ML-r²SCAN+rVV10 gives CuFr2HBr6 (#139) an electron mass (in the ab plane) of 0.4 m_e.

ML-DFT (r2SCAN) predicts that Zn5CuHf (#123) has a formation energy with spin-orbit coupling of -0.1 eV/atom.

ML-DFT (r2SCAN) predicts that Nb2Zn3In3Ni24 (P4/mmm) has a rms Fermi velocity of 2.4 ×10⁵ m/s.

ML-r²SCAN+rVV10 gives W4RuO14 (#47) a lead of parallel spins over the best other order of -24 meV per magnetic atom.

ML-r²SCAN and r²SCAN+rVV10 gives Bi3AsS3 (#8) an ionic permittivity of 63.

ML-DFT (r2SCAN) predicts that Ga2NiGeO6 (#146) has a cohesive energy of 5.0 eV/atom.

ML-DFT (r2SCAN) predicts that Sc12Al3InGe8Ir12 (#99) has a resistivity times mean free path along best axis of 19 ×10⁻¹⁶ Ω m².

ML-DFT (r2SCAN) predicts that TiHfGd2P2 (#62) has a cohesive energy with spin-orbit coupling of 5.4 eV/atom.

ML-DFT (r2SCAN) predicts that Au3Mg2Sb (#69) has a states at Fermi level with spin-orbit coupling of 0.28 per eV per atom.

ML-DFT (r2SCAN) predicts that Ir5Cu3ZnMg4 (#198) has a formation energy with spin-orbit coupling of -0.2 eV/atom.

ML-DFT (r2SCAN) predicts that Al4Pd2NiAg (#166) has a rms Fermi velocity of 10 ×10⁵ m/s.

ML-hybrid DFT (HSE06) predicts that BiRb2Sb (#14) has a predicted band gap with spin-orbit coupling of 0.7 eV.